# Output of a DFT surrogate for possibly hypothetical materials

Within ML-DFT-r2SCAN, Er2O2Te (I4/mmm) is found to have an energy separation between the two highest valence bands of 1.27 eV. Na2LaLuO4 (P2/m) was studied in ML-DFT-r2SCAN, where its energy separation between the two highest valence bands equals 0.02 eV. langasite-type La3Zn3Ge2SbO14 was studied in ML-DFT-r2SCAN, where its energy separation between the two highest valence bands equals 0.00 eV. LuF3 (Pnma) was studied in ML-DFT-r2SCAN, where its energy separation between the two highest valence bands equals 0.00 eV. Rb4Li2GaFeF12 (Fm-3m) was studied in ML-DFT-r2SCAN, where its energy separation between the two highest valence bands equals 0.00 eV. Within ML-r2SCAN+rVV10, AlGaSn2S5 (P3m1) is found to have an energy separation between the two highest valence bands of 0.59 eV. Within ML-r2SCAN+rVV10, BaGa2Sb2 (Pnma) is found to have an energy separation between the two highest valence bands of 0.02 eV. C8H8Cl2CuNSe2 (P-1) was studied in ML-r2SCAN+rVV10, where its energy separation between the two highest valence bands equals 0.03 eV. Within ML-r2SCAN+rVV10, Ba4HfAs4 (P-43n) is found to have an energy separation between the two highest valence bands of 0.00 eV. Within ML-DFT-r2SCAN, TeP2O6 (P21/c) is found to have an energy separation between the two highest valence bands of 0.01 eV. SbH22C13N4O12 (C2/m) was studied in ML-r2SCAN+rVV10, where its energy separation between the two highest valence bands equals 0.41 eV. Ge32H16I2N8Pb (P-1) was studied in ML-r2SCAN+rVV10, where its energy separation between the two highest valence bands equals 0.07 eV.